Estimated by a model fitted to DFT

At the estimated r2SCAN+rVV10 level, Pm-3m Ti3AlN(110) on Pnma LaLuO3(100) (remark: this method failed a lab check: work of separation) shows an ideal work of separation (W_sep) of 2.4 J/m^2.

According to estimated r2SCAN+rVV10, cubic Ca(111) on top of orthorhombic NiSi(011) has an ideal work of separation (W_sep) of 2.6 J/m^2.

At the estimated r2SCAN+rVV10 level, tetragonal Ni₂B(211) on top of tetragonal NbPd₃(101) shows an ideal work of separation (W_sep) of 4.6 J/m^2.

At the estimated r2SCAN+rVV10 level, cubic ScSb(100) on top of cubic GeTe(110) (remark: this method failed a lab check: work of separation) shows an ideal work of separation (W_sep) of 0.7 J/m^2.

According to estimated r2SCAN+rVV10, trigonal Ta₂N(0001) on top of cubic LuS(100) has an ideal work of separation (W_sep) of 2.8 J/m^2.

At the estimated r2SCAN+rVV10 level, hexagonal RhTe(10-10) on top of orthorhombic Ru₅Si₃(110) shows an ideal work of separation (W_sep) of 2.6 J/m^2.

According to estimated r2SCAN+rVV10, Pm-3m LaSn3(100) on I4/mmm Ca4P2O(001) (remark: this method failed a lab check: work of separation) has an ideal work of separation (W_sep) of 1 J/m^2.

At the estimated r2SCAN+rVV10 level, Cmcm NiB(010) on Fm-3m LaTe(100) shows an ideal work of separation (W_sep) of 1.7 J/m^2.

At the estimated r2SCAN+rVV10 level, R-3m PdCoO2(01-15) on P-6m2 NbN(10-10) shows an ideal work of separation (W_sep) of 2.1 J/m^2.

At the estimated r2SCAN+rVV10 level, hexagonal Ti₂AlC(0001) on top of tetragonal CoPt(001) shows an ideal work of separation (W_sep) of 5.4 J/m^2.

At the estimated r2SCAN+rVV10 level, cubic YH₂(111) on top of rhombohedral Y₆WO₁₂(11-20) (remark: this method failed a lab check: work of separation) shows an ideal work of separation (W_sep) of 0.8 J/m^2.

According to estimated r2SCAN+rVV10, tetragonal TaP(001) on top of cubic LiGa(100) has an ideal work of separation (W_sep) of 3.2 J/m^2.

According to estimated r2SCAN+rVV10, cubic Nb₃Au(100) on top of cubic Pt(111) has an ideal work of separation (W_sep) of 5.1 J/m^2.

According to estimated r2SCAN+rVV10, cubic Rh(100) on top of cubic LaRh₂(111) has an ideal work of separation (W_sep) of 3.7 J/m^2.

At the estimated r2SCAN+rVV10 level, W(110) (Im-3m) on top of cubic RbCaF₃(110) (remark: this method failed a lab check: work of separation) shows an ideal work of separation (W_sep) of 0.9 J/m^2.

At the estimated r2SCAN+rVV10 level, orthorhombic NiB(110) on top of trigonal Ni₂In₃(0001) shows an ideal work of separation (W_sep) of 2.8 J/m^2.

According to estimated r2SCAN+rVV10, hexagonal NiSb(10-11) on top of cubic PbS(111) (remark: this method failed a lab check: work of separation) has an ideal work of separation (W_sep) of 0.9 J/m^2.

At the estimated r2SCAN+rVV10 level, tetragonal AuI(001) on top of tetragonal Bi₂MgO₆(100) shows an ideal work of separation (W_sep) of 0.3 J/m^2.

According to estimated r2SCAN+rVV10, Fm-3m Cu(100) on P63/mcm Ti5Si3(0001) has an ideal work of separation (W_sep) of 3.3 J/m^2.

According to estimated r2SCAN+rVV10, hexagonal Tc(0001) on top of hexagonal ZnS(0001)B (remark: this method failed a lab check: work of separation) has an ideal work of separation (W_sep) of 2.4 J/m^2.

According to estimated r2SCAN+rVV10, Fm-3m Pt(110) on P63/mmc Ti2AlN(0001) has an ideal work of separation (W_sep) of 6 J/m^2.

At the estimated r2SCAN+rVV10 level, Fm-3m Li2Se(110) on F-43m TaRuSb(100) shows an ideal work of separation (W_sep) of 0.9 J/m^2.

At the estimated r2SCAN+rVV10 level, cubic Al(110) on top of orthorhombic FeB(210) shows an ideal work of separation (W_sep) of 2.4 J/m^2.

According to estimated r2SCAN+rVV10, tetragonal Zr₅Te₄(110) on top of cubic InTe(111) has an ideal work of separation (W_sep) of 0.7 J/m^2.

According to estimated r2SCAN+rVV10, tetragonal WSi₂(001) on top of hexagonal LaZn₅(11-21) has an ideal work of separation (W_sep) of 2.6 J/m^2.

According to estimated r2SCAN+rVV10, Pm-3n W(100) on Pm-3m PrMg(100) has an ideal work of separation (W_sep) of 3.2 J/m^2.

At the estimated r2SCAN+rVV10 level, P-3m1 HfSe2(0001) on R-3 MgPSe3(0001) shows an ideal work of separation (W_sep) of 0.3 J/m^2.

According to estimated r2SCAN+rVV10, orthorhombic PdP₂O₆(010) on top of tetragonal SrHCl(001) has an ideal work of separation (W_sep) of 0.5 J/m^2.

According to estimated r2SCAN+rVV10, monoclinic SrBi₂O₄(100) on top of orthorhombic KAuO₂(010) has an ideal work of separation (W_sep) of 0.2 J/m^2.

At the estimated r2SCAN+rVV10 level, monoclinic TaSb₂(001) on top of tetragonal MoSi₂(101) shows an ideal work of separation (W_sep) of 2.8 J/m^2.

At the estimated r2SCAN+rVV10 level, P63/mmc Ru2B3(10-12) on P21/c MoO2(010) shows an ideal work of separation (W_sep) of 2.3 J/m^2.

According to estimated r2SCAN+rVV10, Ca(111) bonded to Al-terminated AlB₂(0001) (remark: this method has passed no lab check, and failed one on pairs that react) has a separation work of 1.5 J/m^2.